formula, space group, system, functional, remark, result
SrVO3/3C-SiC (001) Schottky junction, -, -, ML-r2SCAN with HSE06 band edges, this method failed a lab check, electron barrier 0.37 eV
CrZnCuO5, C2/m, -, ML-r2SCAN+U, -, shear modulus 27.1 GPa
BiCNS3F6, C2/c, -, ML-r2SCAN+rVV10, -, hole mass 5.2 m_e
BaSbCl5, Pbcm, "(010) surface plane, from the bulk band edges", ML-r²SCAN, -, ionization potential 7.13 eV
SnSi15S32, I-4, -, ML-HSE06+D3, -, predicted band gap 3.51 eV
Cu9Y6SiTe29, Cmcm, -, ML-r2SCAN+rVV10, -, formation energy -0.59 eV/atom
Pd3Pt7, C2/m, (100) surface, ML-r²SCAN, -, work function 5.31 eV
BaCu9Sn4, I4/mcm, (001) surface, an ML model of the study of adsorption in HSE06 (starting from r2SCAN's structures), -, adsorption energy of Cl by HSE06 -1.70 eV
Y3Ga on amorphous Al2O3, -, -, ML-r²SCAN, a learned potential made the glass, unrelaxed work of separation 3.64 J/m²
GdHIBr, P6_3mc, -, ML-r2SCAN+rVV10, -, hole mass 1.45 m_e
GaCu2Pt8, C2/m, -, ML-r²SCAN, -, bulk modulus 236 GPa
Pnma Sb2Se3(101) on P63/mmc MoSe2(0001), -, -, ML-r2SCAN+rVV10, this method failed a lab check, work of separation 0.23 J/m²